Ag$_{5}$Zn$_{3}$ (Cmmm)
functional: ML-r2SCAN meta-GGA
ε$_{2}$ at 1 eV excluding the intraband (Drude) term: 9.4

Ca$_{3}$V$_{2}$O$_{8}$ (Cmce)
functional: ML-r2SCAN shifted to the HSE06 gap
η$_{max}$ of an ideal 0.5 μm thick solar cell (direct transitions only): 0.0 %

Ba$_{3}$YP$_{3}$ (P2$_{1}$/c)
functional: ML-r2SCAN+rVV10
electron density-of-states effective mass: 2.29 m0

YMn4In4Al4 (I4/mmm, tetragonal)
functional: ML-r2SCAN meta-GGA
absolute spin polarisation at the Fermi level: 5.7 %

Al$_{2}$Zn$_{2}$Ga$_{3}$ (C2/m)
functional: ML-r2SCAN meta-GGA
ε$_{2}$ at 1.25 eV excluding the intraband (Drude) term: 60

Ag3Sc2UTe6 (C2/m, monoclinic)
functional: ML-HSE06 hybrid DFT
estimated E$_{g}$^dir: 0.95 eV

Hg$_{3}$PtI$_{4}$F$_{4}$ (Ama2)
functional: ML-HSE06 hybrid DFT
estimated SOC-corrected band gap: 1.95 eV

MnAg$_{4}$Au$_{4}$ (I4/mmm)
functional: ML-r2SCAN meta-GGA
ε$_{2}$ at 2 eV excluding the intraband (Drude) term: 6.7

Li$_{3}$Zn$_{3}$Cu$_{3}$SiSn$_{2}$S$_{12}$ (I$\bar{4}$)
functional: ML-r2SCAN meta-GGA
estimated V(dE_g/dV): -3.52 eV

B4Sb3P (Cmce), Sb vacancy, in the growth that favours it most
functional: ML-r2SCAN+rVV10 with HSE06 band edges
remark: further charges may be stable
formation energy at the VBM for charge state +1: 3.60 eV

C$_{7}$H$_{9}$NO$_{6}$S (P$\bar{1}$), 300 K
functional: ML-r2SCAN meta-GGA
four-phonon percentage of the total scattering rate of heat-carrying phonons: 26.3

Y3Mg4Ge2C3Se (Cm)
functional: ML-r2SCAN meta-GGA
cohesive energy per atom: 4.59 eV per atom

Ni$_{6}$GeY (P4/mmm)
functional: ML-r2SCAN meta-GGA
Debye temperature (Θ$_{D}$): 410 K

Ba$_{2}$PrVO$_{6}$ (R$\bar{3}$)
functional: ML-r2SCAN meta-GGA
m*$_{h}$,∥c: 3.0 m0

CaAl$_{2}$Ga$_{2}$O$_{7}$ (C2/c), 300 K
functional: ML-r2SCAN meta-GGA
phonon thermal conductivity (κ$_{ph}$): 5.4 W m⁻¹ K⁻¹

LiTmS$_{2}$ (R$\bar{3}$m), Mg$_{Li}$, growth conditions giving the lowest defect formation energy
functional: ML-r2SCAN with HSE06 band edges
remark: further charges may be stable
formation energy at the VBM for charge state 0: 0.57 eV